Estimates, from a fitted model

Columns: ML-estimated volume per atom [Å³/atom]; ML-estimated θ_D [kelvin]
SrCdSb: 30.7, 196
MnReC2BrO13: 16.81, 230
Li2PbSe3 (Cmc21): 24.7, 178
HoFe2Ir5: 15.00, 313
Nd4InBiSe9: 26.2, 218
TeIF3: 22.2, 150
NaLa2NbO6: 13.87, 389
Mn0.43Co0.57Ge: 13.70, 382
Rb7Cu3HgTe3O4: 29.5, 161
Na5Yb0.01In0.99O4: 14.76, 400
Ca6Er8Fe4Sb2O27: 12.50, 447
Al4Ge0.3Si0.7C4 (P63mc): 11.38, 791
B2SO2: 16.53, 304
YbPdV: 18.69, 211
CsMnO3Pr: 18.22, 293
Cs2BaS2: 37.9, 153